Machine-learning estimates (not calculations)

ML-DFT (r2SCAN) run on BaNiSnSe2S2 (P-1) finished: electronic dielectric permittivity εel (r2SCAN meta-GGA) = 7.42
ML-hybrid DFT (HSE06) run on KAlSiO4 (I-4) finished: high-frequency dielectric constant ε∞ = 2.24
ML-DFT (r2SCAN) run on MgSiB12As (Pbcm) finished: high-frequency dielectric constant ε∞ = 8.6
ML-r2SCAN and r2SCAN+rVV10 run on CdBeSe2 (Pmc21) finished: high-frequency dielectric constant ε∞ = 6.09
ML-DFT (r2SCAN) run on Na2CsInF6 (Fm-3m) finished: electronic dielectric permittivity εel (r2SCAN meta-GGA) = 2.02
ML-hybrid DFT (HSE06) run on K2WO4 (dipotassium tungstate) (C2/m) finished: high-frequency dielectric constant ε∞ = 2.51
ML-hybrid DFT (HSE06) run on Pr2MgTiO6 (Pmc21) finished: high-frequency dielectric constant ε∞ = 4.26
ML-hybrid DFT (HSE06) run on SrCaSn2As4 (I-4) finished: high-frequency dielectric constant ε∞ = 9.8
ML-r2SCAN+U+rVV10 and HSE06 run on Li2CrCl4 (C2/m) finished: high-frequency dielectric constant ε∞ = 2.91
ML-DFT (r2SCAN) run on CaGaON (Pca21) finished: high-frequency dielectric constant ε∞ = 4.30
ML-DFT (r2SCAN) run on K6Si3Te12WO48 (C2) finished: electronic dielectric permittivity εel (r2SCAN meta-GGA) = 3.35
ML-DFT (r2SCAN) run on KAc2NbO6 (C2/m) finished: high-frequency dielectric constant ε∞ = 3.86
ML-DFT (r2SCAN) run on CdNi3W4O16 (Fddd) finished: high-frequency dielectric constant ε∞ = 4.74
ML-r2SCANh run on KVMoO6 (P-1) finished: high-frequency dielectric constant ε∞ = 3.75
ML-hybrid DFT (HSE06) run on Sc3Nb6CuO20 (P-43m) finished: high-frequency dielectric constant ε∞ = 5.22
ML-r2SCAN and r2SCAN+rVV10 run on Ag2MgSnS4 (Pc) finished: high-frequency dielectric constant ε∞ = 5.73